Output of a DFT surrogate for known or invented materials (not simulated directly)

Ti12Ca3Sb3C6O10 (P3m1, No. 156) | ML-r²SCAN | highest plasma frequency 3.56 eV
Ba4Pb3Sn (Pmm2) | ML-r²SCAN | highest plasma frequency 1.96 eV
VTi2YGe2 (I4/mmm, No. 139) | ML-r²SCAN | highest plasma frequency 3.11 eV
SrYZn4Si4Os5 (P3m1, No. 156) | ML-r²SCAN | highest plasma frequency 3.19 eV
Rh9TaCa2 (P4/mmm, No. 123) | ML-r²SCAN | highest plasma frequency 4.85 eV
Ge2MgCuHf (P4/mmm) | ML-r²SCAN | highest plasma frequency 5.56 eV
Ga8Pd3Sr3 (C2/m, No. 12) | ML-r²SCAN | highest plasma frequency 4.20 eV
IrAg3La2 (C2/m, No. 12) | ML-r²SCAN | highest plasma frequency 3.34 eV
WIr7Co7Ga49La14 (P1, No. 1) | ML-r²SCAN | highest plasma frequency 2.49 eV
AgPdRaSb2 (I-4m2, No. 119) | ML-r2SCAN+rVV10 | highest plasma frequency 4.25 eV
Mg3AuRh2 (P4/mmm, No. 123) | ML-r²SCAN | highest plasma frequency 5.68 eV
Sb3Ir3Ge (R-3c, No. 167) | ML-r²SCAN | highest plasma frequency 4.60 eV